Calculated results with some random noise added

Q: What does approximate HSE06 give for the nearest-neighbour configuration of the Li_Al substitutional defect and one Be atom in place of a host Al atom in wurtzite AlN?
A: The binding energy (positive if they attract) (between neutral defects) is 0.58 eV.

Q: What does approximate HSE06 give for a nearest-neighbor pair of tantalum replacing a hafnium atom and magnesium replacing a hafnium atom in HfZrO4 (space group Pc) (an ordered alloy)?
A: The Fermi-level-dependent binding energy at mid-gap is 0.19 eV.

Task: estimate the approximate HSE06 result for C on O's site next to Hf on Si's site in low quartz (SiO2).
Answer: neutral-state association energy -0.41 eV

Q: What does approximate HSE06 give for a single Ni interstitial adjacent to the P-on-Si substitution in diamond cubic Si?
A: The fixed-charge binding energy (q = 0) is -0.27 eV.

Task: estimate the approximate HSE06 result for the Si_Hf-Si_Hf pair in monoclinic HfO2.
Answer: binding energy in the neutral charge state 0.9 eV

Q: What does approximate HSE06 give for the 1NN complex of one As atom in place of a host N atom with substitutional B on the Ga site in wurtzite GaN?
A: The binding energy of the complex formed via As_N(+1) + B_Ga(+1) → As_N–B_Ga(+2) is 2.07 eV.